# A fitted model's guesses for materials that may not exist

Calculations on amorphous Ti44Hf42Zr14 oxide with ML-r2SCAN+rVV10 (remark: a learned potential made the glass) yield a ΔE_form of -3.54 eV/atom.
Calculations on the (01-11) surface of Tl2S3 (P-3m1) with ML-DFT (r2SCAN) yield a workfunction of 4.94 eV.
With ML-DFT (r2SCAN), we obtain for orthorhombic Ge3Bi4Mo12Pt7 (Pmmm, orthorhombic) a formation energy per atom of -0.15 eV/atom.
Calculations on a neutral arsenic vacancy in trigonal SrMn2As2 (P-3m1, trigonal) (As-rich) with ML-DFT (r2SCAN) yield a formation energy of 4.08 eV.
Calculations on amorphous Sn76N19Al5 oxide with ML-DFT (r2SCAN) (remark: a learned potential made the glass) yield a DC dielectric constant of 13.8.
Calculations on the (10-10) surface of ZrC (P-6m2) with ML-DFT (r2SCAN) yield a γ_surf of 2.22 J m⁻².
With ML-DFT (r2SCAN), we obtain for tetragonal In4AsP3(102) surface (I-42m, tetragonal) an ionisation energy of 5.34 eV.
With an ML model of a dielectric-dependent hybrid with spin–orbit coupling, we obtain for β-Al0.25Ga1.75O3/β-Al0.5In0.5GaO3 on β-Al0.5In0.25Ga1.25O3(−201) (remark: this method failed a lab check) a VBO (first layer relative to the second layer) of -0.38 eV.
Calculations on orthorhombic ZrTi4YN8 (Amm2, orthorhombic) with ML-DFT (r2SCAN) yield a formation energy per atom of -1.66 eV/atom.
Calculations on the junction between Y0.5Bi0.5Al0.25In0.75O3 and PbHf0.25Ge0.75O3, strained to Ba0.5Pb0.5Zr0.5Sn0.5O3 (001) with an ML model of a dielectric-dependent hybrid with spin–orbit coupling (remark: this method failed a lab check) yield a CBO (second layer relative to the first layer) of -1.15 eV.
Calculations on tetragonal Mo3NiAl4 (P4/mmm, tetragonal) with ML-DFT (r2SCAN) yield a G-modulus of 95 GPa.
Calculations on a-Ge0.9Hf0.1O1.22N0.52 in contact with GaN with ML-r2SCAN with hybrid band edges (remark: a learned potential made the glass; this method failed a lab check) yield a CBO (insulator relative to the semiconductor) of 0.78 eV.